crystal, theory, areal energy density of the interface [J/m2]
LaGa2 on AlGaN2(10-10), ML-r2SCAN, 1.16
ZrRuSi in contact with SiGe(001), ML-r2SCAN, 1.03
BaSi6 in contact with AlN(0001), ML-r2SCAN, 1.23
Ca2N in contact with SiGe(110), ML-r2SCAN, 0.02
Ag3Sn in contact with AlP(001), ML-r2SCAN, 0.89
PtBi2 in contact with H-terminated diamond(110), ML-r2SCAN, -0.20
Re2P in contact with AlN(000-1), ML-r2SCAN, 2.45
CaGe in contact with GaP(110), ML-r2SCAN, -0.07
WB2 on α-Ga2O3(0001), ML-r2SCAN, 0.81
PdSb in contact with β-Ga2O3(001), ML-r2SCAN, 1.52
Nb3In in contact with BeTe(110), ML-r2SCAN, 0.74
VRh on β-Ga2O3(100), ML-r2SCAN, 0.34